Crystal, Symmetry, System, Method, Remark, Result
Ti on top of 3C-SiC(110), -, -, ML-r2SCAN, -, γ_int 0.04 J/m2
CeCrF6, "P312, trigonal", -, ML-r2SCAN+U, without LO-TO splitting, highest phonon wavenumber at q = 0 (without LO–TO splitting) 570 cm-1
film of Bi3Ta on a-Al2O3, -, -, ML-r2SCAN, a learned potential made the glass; this method failed a lab check, effective work function (EWF) 4.40 eV
amorphous Si65B17Ca12Ni6 oxide, -, -, ML-r2SCAN+rVV10, a learned potential made the glass, E 57 GPa
MgMn2P2, "P-3m1, trigonal", -, ML-r2SCAN+rVV10, -, elastic shear modulus 39.7 GPa
amorphous Co44B41Fe15, -, -, ML-r2SCAN, a learned potential made the glass, density ρ 7.47 g/cm^3
Ni5Sn7, "I4mm, tetragonal", -, ML-r2SCAN, -, formation enthalpy -0.10 eV atom⁻¹
ordered ScIn0.8Ga0.2, "P4/mmm, tetragonal", -, ML-r2SCAN, -, predicted band gap E_g 0.00 eV
AgPdF5, "Immm, orthorhombic", -, ML-r2SCAN, -, intraband plasma frequency 2.10 eV
Hf3Sb on amorphous Al2O3, -, -, ML-r2SCAN, a learned potential made the glass; this method failed a lab check, effective work function (EWF) 3.73 eV
"glassy Ge–As–Se (36 at.% Ge, 28 at.% As and 36 at.% Se)", -, -, ML-r2SCAN+rVV10, a learned potential made the glass, density ρ 4.74 g/cm^3
MgZrAu, "P63/mmc, hexagonal", (0001) slab, ML-PBEsol, -, E_surf 1.34 J/m2
BiZnO3, "R3, rhombohedral", (0001) slab, ML-r2SCAN+rVV10, -, valence band maximum below the vacuum level 5.47 eV
rhombohedral SrSn2As2(0001)/tetragonal CuInSe2(110) stack, -, -, ML-r2SCAN+rVV10, this method failed a lab check, ideal work of separation (W_sep) 0.41 J/m2
Ba2InHfO6, "Fm-3m, cubic", -, ML-r2SCAN, -, K_0 141 GPa
BaTe3O4, P-62c, (21-30) surface, ML-r2SCAN, -, valence band maximum below the vacuum level 4.95 eV
"glassy gallium tantalum hafnium oxide (Ta/(Ga+Ta+Hf) = 0.17, Hf/(Ga+Ta+Hf) = 0.04)", -, -, ML-r2SCAN, a learned potential made the glass, energy of formation (E_form) -2.45 eV atom⁻¹
Sc3Nb on amorphous ZrO2 with 4.5 O/nm² between them, -, -, ML-r2SCAN, a learned potential made the glass, unrelaxed work of separation 4.49 J/m2
amorphous Al67B22Hf11 oxynitride with 50% N, -, -, ML-r2SCAN+rVV10, a learned potential made the glass, formation energy relative to the pure elements -2.16 eV atom⁻¹
Zr2Sb, "I4/mmm, tetragonal", (1 1 6) slab, ML-PBEsol, -, E_surf 1.50 J/m2
SrNi2Sn, "P63/mmc, hexagonal", -, ML-r2SCAN, -, elastic shear modulus 32.2 GPa
Ba2Cu2C3, "P-3m1, trigonal", -, ML-r2SCAN, -, electron-phonon resistivity at 300 K 37.6 μΩ·cm
Ga0.5In0.5As/In0.125Al0.375Ga0.5As0.4375P0.5625 heterojunction (substrate: GaAs(001)), -, -, ML-HSE06 + SOC, this method failed a lab check, CBM of In0.125Al0.375Ga0.5As0.4375P0.5625 relative to In0.5Ga0.5As 0.58 eV
BaP10, "Cmc21, orthorhombic", carbon substitutional on phosphorus, ML-r2SCAN with HSE06 band edges, further charges may be stable, (−/0) thermodynamic transition level above the valence band edge 0.77 eV